Estimated by a model fitted to DFT

orthorhombic Si2N2O, complex of F replacing a N atom and I at an O site by estimated HSE06 => pair binding energy (F_N(0) + I_O(-1) → F_N–I_O(-1)) 1.9 eV
monoclinic HfO2 (P21/c), nearest-neighbour configuration of the Li_i defect and Ta on the Hf sublattice by ML-estimated HSE06 => binding energy when E_F lies at mid-gap -0.13 eV
alpha-Al2O3, Ge substituting for Al beside Fe in place of one Al atom by ML-HSE06 => energy lowering upon pairing, Fe_Al(-2) + Ge_Al(-2) → Fe_Al–Ge_Al(-4) -0.55 eV
HfZrO4 (Pc), nearest-neighbour configuration of Cd occupying one Zr site and B on the Hf sublattice, an ordered alloy by ML-HSE06 => binding energy (positive if they attract) (between neutral defects) 1.27 eV
cubic BN, Zn_B substitutional defect and the S_N substitutional defect side by side by ML-estimated HSE06 => charge-conserving binding energy for S_N(+1) + Zn_B(-1) → S_N–Zn_B(0) 0.71 eV
4H-SiC (P63mc), complex of gallium at a silicon site and a ruthenium atom occupying a silicon site by ML-predicted HSE06 => complex binding energy, Ga_Si(-1) + Ru_Si(+2) → Ga_Si–Ru_Si(+1) 0.97 eV
diamond, interstitial Fe with the Zn_C substitutional defect as its nearest neighbour by ML-HSE06 => neutral binding energy 5.89 eV
wurtzite AlN, P atom occupying a N site paired with a Zr atom occupying an Al site by surrogate HSE06 => binding energy in the neutral charge state 0.28 eV
zinc-blende SiGe, bromine in place of one germanium atom next to a F_i interstitial, an ordered alloy by ML-HSE06 => complex binding energy with E_F at the valence band's top 0.98 eV
beta-Ga2O3 (C2/m), missing Ga atom next to a N atom at an interstitial site by ML-HSE06 => charge-conserving binding energy for v_Ga(-1) + N_i(+1) → v_Ga–N_i(0) 3.56 eV
rutile GeO2 (P42/mnm), C on O's site next to interstitial Cr by ML-predicted HSE06 => neutral binding energy 3.64 eV
germanium, Sb replacing a Ge atom paired with interstitial Mn by ML-HSE06 => charge-neutral pair binding energy 0.16 eV